Surrogate-model predictions

ML-predicted r2SCAN+rVV10 run on fcc Cu (110) deposited on cubic Tl2PtCl6 (110) (remark: this method failed a lab check: work of separation) finished: work of separation W_sep = 1.4 J/m2
ML-predicted r2SCAN+rVV10 run on orthorhombic NbB (010) deposited on marcasite-type NiSb2 (010) finished: work of separation W_sep = 2.9 J/m2
ML-predicted r2SCAN+rVV10 run on Fm-3m Ac(111) on Pmmn RuB2(110) finished: work of separation W_sep = 2.8 J/m2
ML-predicted r2SCAN+rVV10 run on α-Al (110) deposited on kagome CoSn (10-10) finished: work of separation W_sep = 2.6 J/m2
ML-predicted r2SCAN+rVV10 run on Ibam SiS2(010) on R-3c LaAlO3(10-14) finished: work of separation W_sep = 0.4 J/m2
ML-predicted r2SCAN+rVV10 run on tetragonal Ti3Ge (101) deposited on face-centered cubic Ni (100) finished: work of separation W_sep = 4.5 J/m2
ML-predicted r2SCAN+rVV10 run on hexagonal Mg (0001) deposited on tetragonal Cu2CdSiTe4 (001) (remark: this method failed a lab check: work of separation) finished: work of separation W_sep = 0.7 J/m2
ML-predicted r2SCAN+rVV10 run on P-6m2 NbN(10-11) on P21/m PbTi3O7(100) (remark: this method failed a lab check: work of separation) finished: work of separation W_sep = 2.1 J/m2
ML-predicted r2SCAN+rVV10 run on Fd-3m Bi2Ir2O7(100) on Fd-3m LaNi2(100) finished: work of separation W_sep = 4.9 J/m2
ML-predicted r2SCAN+rVV10 run on R32 Ni3S2(21-31) on Pnnm CuSe2(010) finished: work of separation W_sep = 0.5 J/m2
ML-predicted r2SCAN+rVV10 run on tetragonal NbP (001) deposited on trigonal Ta2C (01-11) finished: work of separation W_sep = 4.1 J/m2
ML-predicted r2SCAN+rVV10 run on P-6m2 ZrTe(11-20) on I4/mmm In(001) finished: work of separation W_sep = 1.3 J/m2